Machine-learning estimates, not calculations

{"compound": "Ag(110) grown on PtGeSe(010)", "method": "ML-estimated r²SCAN+rVV10", "remark": "this method failed a lab check: work of separation", "work of separation [J/m2]": 1.32}
{"compound": "P63/mmc Hf(10-10) on R-3m PdCoO2(01-15)", "method": "ML-estimated r²SCAN+rVV10", "work of separation [J/m2]": 4.97}
{"compound": "TiN(100) grown on NbPd3(001)", "method": "ML-estimated r²SCAN+rVV10", "work of separation [J/m2]": 2.7}
{"compound": "P42/mnm MgF2(110) on F-43m ZrCoBi(110)", "method": "ML-estimated r²SCAN+rVV10", "work of separation [J/m2]": 0.53}
{"compound": "PdCoO2(01-12) grown on Ti2N(210)", "method": "ML-estimated r²SCAN+rVV10", "work of separation [J/m2]": 3.89}
{"compound": "Nb3Te(100) grown on CsO(010)", "method": "ML-estimated r²SCAN+rVV10", "remark": "this method failed a lab check: work of separation", "work of separation [J/m2]": 1.57}
{"compound": "CuNbO3(110) grown on WSe2(0001)", "method": "ML-estimated r²SCAN+rVV10", "work of separation [J/m2]": 0.35}
{"compound": "NbP(103) grown on Ta5B6(010)", "method": "ML-estimated r²SCAN+rVV10", "work of separation [J/m2]": 3.86}
{"compound": "P4/nmm InBi(001) on R-3m NaHF2(01-12)", "method": "ML-estimated r²SCAN+rVV10", "remark": "this method failed a lab check: work of separation", "work of separation [J/m2]": 0.21}
{"compound": "CoSn2(101) grown on LiTaO3(11-20)", "method": "ML-estimated r²SCAN+rVV10", "remark": "this method failed a lab check: work of separation", "work of separation [J/m2]": 0.64}
{"compound": "MgAl2O4(110) grown on Cu3TaSe4(110)", "method": "ML-estimated r²SCAN+rVV10", "work of separation [J/m2]": 0.94}
{"compound": "Mg(0001) grown on MoO3(100)", "method": "ML-estimated r²SCAN+rVV10", "remark": "this method failed a lab check: work of separation", "work of separation [J/m2]": 3}
{"compound": "Pd4S(100) grown on TiAl3(112)", "method": "ML-estimated r²SCAN+rVV10", "work of separation [J/m2]": 4.45}
{"compound": "Pd7Se4(100) grown on Fe2B(001)", "method": "ML-estimated r²SCAN+rVV10", "work of separation [J/m2]": 2.88}
{"compound": "HfSi(110) grown on SrRuO3(010)", "method": "ML-estimated r²SCAN+rVV10", "work of separation [J/m2]": 3.45}
{"compound": "Sr2Nb5O9(001) grown on ThOS(001)", "method": "ML-estimated r²SCAN+rVV10", "remark": "this method failed a lab check: work of separation", "work of separation [J/m2]": 1.47}
{"compound": "Fm-3m Ni(100) on Fd-3m C(111)", "method": "ML-estimated r²SCAN+rVV10", "remark": "this method failed a lab check: work of separation", "work of separation [J/m2]": 4.55}
{"compound": "CaCl2(100) grown on BiSe2(10-1)", "method": "ML-estimated r²SCAN+rVV10", "work of separation [J/m2]": 0.48}
{"compound": "NbTe2(10-1) grown on TmTl(110)", "method": "ML-estimated r²SCAN+rVV10", "work of separation [J/m2]": 1.18}
{"compound": "Ir3Si4(100) grown on Na(110)", "method": "ML-estimated r²SCAN+rVV10", "work of separation [J/m2]": 1.51}
{"compound": "Sc3InN(110) grown on KYS2(10-14)", "method": "ML-estimated r²SCAN+rVV10", "remark": "this method failed a lab check: work of separation", "work of separation [J/m2]": 1.1}
{"compound": "TiTe2(0001) grown on VTc(111)", "method": "ML-estimated r²SCAN+rVV10", "work of separation [J/m2]": 1.86}
{"compound": "Fdd2 Ba3P4(010) on Amm2 BaTiO3(010)", "method": "ML-estimated r²SCAN+rVV10", "work of separation [J/m2]": 1.07}
{"compound": "Pbam Ru5Si3(010) on Pbcm TlF(100)", "method": "ML-estimated r²SCAN+rVV10", "remark": "this method failed a lab check: work of separation", "work of separation [J/m2]": 0.73}
{"compound": "InBr(110) grown on CdZnTe2(100) [zincblende (110)]", "method": "ML-estimated r²SCAN+rVV10", "work of separation [J/m2]": 0.59}
{"compound": "Ni(111) coating on BaO-terminated BaZrO3(001)", "method": "ML-estimated r²SCAN+rVV10", "remark": "this method failed a lab check: a work of adhesion's change between two substrates", "work of separation [J/m2]": 1.04}
{"compound": "P63/mmc Tc(10-11) on P-3m1 Ti2O(10-10)", "method": "ML-estimated r²SCAN+rVV10", "work of separation [J/m2]": 5.9}
{"compound": "Fm-3m Co(111) on Pm-3n W(111)", "method": "ML-estimated r²SCAN+rVV10", "work of separation [J/m2]": 4.96}
{"compound": "K(110) grown on YMg(110)", "method": "ML-estimated r²SCAN+rVV10", "work of separation [J/m2]": 0.65}
{"compound": "TiN(100) grown on Os(0001)", "method": "ML-estimated r²SCAN+rVV10", "work of separation [J/m2]": 2.75}
{"compound": "Ag2F(10-10) grown on Mo2N(101)", "method": "ML-estimated r²SCAN+rVV10", "work of separation [J/m2]": 2.88}
{"compound": "Hf(10-10) grown on SrY2O4(100)", "method": "ML-estimated r²SCAN+rVV10", "remark": "this method failed a lab check: work of separation", "work of separation [J/m2]": 1.56}